These calculated values have been blurred a little, so none is exact

Within approximate HSE06, a complex of magnesium substituting for hafnium and a silicon atom occupying a hafnium site in monoclinic HfO2 (P21/c) (remark: some electrons of Mg_Hf–Si_Hf(-4) may be the host's own; Mg_Hf–Si_Hf(-4) may not be converged; some electrons of Si_Hf(-2) may be the host's own) is found to have a binding energy when E_F lies at the conduction band's bottom of -0.57 eV.
Within approximate HSE06, F on C's site next to vanadium (V, which isn't a vacancy) on Si's site in 4H-SiC (P63mc) is found to have a binding energy (positive if they attract) (F_C(+3) + vanadium_Si(0) → F_C–vanadium_Si(+3)) of 0.48 eV.
Within approximate HSE06, Be on Al's site next to Li on Al's site in wurtzite AlN is found to have a binding energy of the pair in charge state -3 of -1.15 eV.
Within approximate HSE06, Si on Al's site next to Y on Al's site in α-Al2O3 (remark: Si_Al–Y_Al(-3) may not be converged; some electrons of Si_Al–Y_Al(-3) may be the host's own) is found to have a transition level above valence band (-1/-3) of 7.68 eV.